Machine-learning estimates, not calculations

* tetragonal yttrium tetraboride (100)/cubic boron nitride (110) junction: estimated r²SCAN+rVV10 (remark: this method failed a lab check: work of separation) work of separation 1.69 J/m²
* orthorhombic thallium iodide (010)/rhombohedral NaRhO2(0001) junction: estimated r²SCAN+rVV10 work of separation 0.68 J/m²
* I222 Ag2BaSnSe4(001) on I4/mcm Ba3SiO5(001): estimated r²SCAN+rVV10 work of separation 0.93 J/m²
* orthorhombic titanium monosilicide (001)/rhombohedral ZnPdF6(0001) junction: estimated r²SCAN+rVV10 (remark: this method failed a lab check: work of separation) work of separation 4.29 J/m²
* cubic cobalt(100)/silica(001) [I-42d] junction: estimated r²SCAN+rVV10 (remark: this method failed a lab check: work of separation) work of separation 2.24 J/m²
* TiAl(101) on PtSi(210) (MnP structure): estimated r²SCAN+rVV10 (remark: this method has passed no lab check, and failed one on pairs that react) work of separation 3.1 J/m²
* cubic HoRh(110)/hexagonal beryllium(0001) junction: estimated r²SCAN+rVV10 work of separation 2.95 J/m²
* cubic Cu3Au(111)/rhombohedral bismuth(0001) junction: estimated r²SCAN+rVV10 work of separation 1.14 J/m²
* hexagonal AlTi4N3(0001)/cubic Ba3SnO(111) junction: estimated r²SCAN+rVV10 work of separation 2.46 J/m²
* I-43m Ca4Al6O13(100) on Fm-3m NaCl(100): estimated r²SCAN+rVV10 work of separation 0.52 J/m²
* hexagonal LaCu2(0001)/hexagonal tantalum digermanide (10-11) junction: estimated r²SCAN+rVV10 work of separation 2.66 J/m²
* potassium(110) in contact with C-ended Ti3AlC(111): estimated r²SCAN+rVV10 (remark: this method has passed no lab check, and failed one on pairs that react) work of separation 1.27 J/m²
* orthorhombic Ti9Se2(100)/orthorhombic lanthanum borate (101) junction: estimated r²SCAN+rVV10 (remark: this method failed a lab check: work of separation) work of separation 1.34 J/m²
* Im-3m Fe(110) on I4/mcm TiSb2(101): estimated r²SCAN+rVV10 work of separation 3.15 J/m²
* Pm-3m HfRu(110) on R-3c LaAlO3(10-14): estimated r²SCAN+rVV10 (remark: this method failed a lab check: work of separation) work of separation 2.23 J/m²
* Pnma TiSi(001) on P63mc AlN(0001)A: estimated r²SCAN+rVV10 (remark: this method failed a lab check: work of separation) work of separation 2.71 J/m²
* orthorhombic chrome carbide (001)/tetragonal cadmium silicon arsenide (110) junction: estimated r²SCAN+rVV10 (remark: this method failed a lab check: work of separation) work of separation 2.66 J/m²
* tetragonal yttrium disilicide (101)/hexagonal rhenium(0001) junction: estimated r²SCAN+rVV10 work of separation 3.83 J/m²
* Pnma Sr2Sn(101) on P-3m1 CaZn2P2(0001): estimated r²SCAN+rVV10 work of separation 1.17 J/m²
* tetragonal dimolybdenum nitride (100)/cubic indium monotelluride (111) junction: estimated r²SCAN+rVV10 work of separation 1.63 J/m²
* tetragonal CoPt(001)/hexagonal scandium diboride (11-20) junction: estimated r²SCAN+rVV10 work of separation 4.34 J/m²
* tetragonal Ti5Se4(110)/cubic rubidium bromide (100) junction: estimated r²SCAN+rVV10 (remark: this method failed a lab check: work of separation) work of separation 0.34 J/m²
* monoclinic lanthanum niobate (22-1)/orthorhombic Ag3PSe4(010) junction: estimated r²SCAN+rVV10 work of separation 0.69 J/m²
* orthorhombic AgCd2GaS4(100)/rhombohedral potassium lutetium sulfide (0001) junction: estimated r²SCAN+rVV10 work of separation 0.43 J/m²
* tetragonal tantalum dioxide (100)/hexagonal niobium digermanide (0001) junction: estimated r²SCAN+rVV10 work of separation 1.56 J/m²
* lanthanum(111) in contact with V-ended vanadium diboride (0001): estimated r²SCAN+rVV10 (remark: this method has passed no lab check, and failed one on pairs that react) work of separation 3.08 J/m²
* I4/mmm NbGa3(101) on Fm-3m Yb(111): estimated r²SCAN+rVV10 work of separation 2.5 J/m²
* tetragonal ditantalum boride (001)/cubic yttrium sesquicarbide (100) junction: estimated r²SCAN+rVV10 work of separation 3.36 J/m²
* palladium(001) in contact with Sn-ended zirconium tin carbide (0001): estimated r²SCAN+rVV10 (remark: this method has passed no lab check, and failed one on pairs that react) work of separation 4.03 J/m²
* tetragonal silver aluminum telluride (103)/hexagonal InGaO3(0001) junction: estimated r²SCAN+rVV10 work of separation 1.3 J/m²
* tetragonal Zr2Ni(110)/tetragonal copper aluminum diselenide (101) junction: estimated r²SCAN+rVV10 (remark: this method failed a lab check: work of separation) work of separation 2.45 J/m²
* tetragonal Mn3Ga(001)/tetragonal Zr3Ge(100) junction: estimated r²SCAN+rVV10 work of separation 3.22 J/m²